Ca₃Hf₃WN₈ [R3̄m] was studied in ML-r2SCANh, of the electrons alone, at long wavelengths, where its optical birefringence equals 0.504.